Estimates, from a fitted model

# ML-estimated highest phonon frequency [cm⁻¹]
tetragonal VDyS$_4$ (I4$_1$/amd) = 480
Mo$_2$LaKO$_8$ = 910
AgNaSi$_2$ = 520
NiZr$_2$I$_2$N$_2$Cl$_2$ = 760
Y4Ru2O9 = 700
NbC$_6$ = 1300
Ti$_2$Sr$_3$Ba$_3$Te$_6$O$_{28}$ = 840
MgYI$_3$ = 270
Zn$_5$As$_2$O$_{10}$ = 910
FH$_4$SbO$_4$ = 3300
Ba2Cu(ClO)2 = 480
NbHo$_8$EuO$_{16}$ = 740
B$_2$Mo$_3$O$_{12}$ = 1200
Fe$_5$Sm$_3$O$_{12}$ = 720
VKH$_4$O$_5$ = 2700
Bi$_2$K$_3$Cl$_9$ = 280
EuAg$_{0.94}$Cu$_{0.06}$P = 250
KAl(NNa2)4 = 610
cubic Ho$_3$Te$_2$K$_3$S$_{12}$ (Ia-3d) = 400
ZnTa$_3$NaO$_9$ = 920
AlAgH$_2$CO$_5$ = 3000
MgAgS$_2$O$_8$ = 1200
PtK$_2$N$_2$ = 1000
orthorhombic NiCr$_{0.94}$Cu$_{0.06}$O$_4$ (Cmcm) = 960
SrHfP$_2$O$_8$ = 1200
Cr0.05Ni0.95WO4 = 910
cubic KCaH$_3$ (Pm-3m) = 1100
Tm$_{2.96}$Er$_{0.04}$PbC = 400
Zn$_3$Rb$_2$B$_2$F$_{14}$ = 970
orthorhombic LiGaH$_2$CO$_5$ (Imma) = 3200
trigonal PtKRbSi$_2$ (P-3m1) = 610
Rb$_2$Te$_2$WO$_8$ = 900